Estimates, from a fitted model

Columns: ML-estimated highest phonon frequency [cm⁻¹]; ML-estimated thermal expansion coefficient [10⁻⁶/K]; ML-estimated total thermal conductivity [W/(cm K)]; ML-estimated Debye temperature [K]
Hf4N3 = 550 6.8 0.172 411
K2CuBr4 = 248 34 0.0101 140
Mn2RuAs4O14 = 918 7.8 0.0398 382
Li2CuCl4O12 = 1224 31 0.0168 285
ZnAlF5 = 687 11 0.0402 479
V5B6 = 862 6.9 0.81 1014
K4ZrSe4 = 264 28 0.0094 162
Sr2Ni2MoSe6 = 294 15 0.0118 210
ErMoC2 = 786 7.4 0.143 498
KZnC2 = 1751 21 0.054 268
CoAs3H15C6Cl3 = 2908 27 0.0204 225
Ga0.1335Al0.7565Ni2 = 363 13 0.227 440
Sc0.09Al0.91N = 812 4.5 0.121 881
Cs2RbLaCl6 = 256 29 0.0065 147
PrNbO4 = 808 9 0.0275 391
GdFe = 199 13 0.102 241
K2HAsO4 = 1738 28 0.0140 290
MnH4LiSeN (Pbca) = 2208 19 0.0219 322
Fe1.962V0.0046P0.0182O3 = 666 10 0.095 575
GdCl3O9 = 1121 29 0.0200 267
RbLi2FeF6 (Fm-3m) = 618 22 0.0215 373
Cs3AlH6 = 1409 25 0.0140 191
CrSiNb3 = 419 7.8 0.089 413
Sr2AlFeO5 = 789 11 0.050 480